Estimated by a model fitted to DFT

compound & theory & work of separation [J/m²] \\
\hline
ZnSiAs2(100) [I-42d] deposited on AlAs(100) [F-43m] & ML-r²SCAN+rVV10 & 2.5 \\
Ir4Si5(10-1) [P2_1/m] deposited on Pt6Si5(001) [P2_1/m] & ML-r²SCAN+rVV10 & 3.3 \\
Pb(111) [Fm-3m] deposited on Pt(111) [Fm-3m] & ML-r²SCAN+rVV10 & 2.95 \\
LaCuOS(001) [P4/nmm] deposited on GaAs(100) [F-43m] & ML-r²SCAN+rVV10 & 1.57 \\